Estimated by a model fitted to DFT

1. ferroelectric orthorhombic hafnium oxide, complex formed by silicon at the oxygen position and zirconium at the hafnium position: ML-predicted DFT-HSE06 association energy (energy cost of separating the pair) for neutral pair from neutral constituents 0.14 eV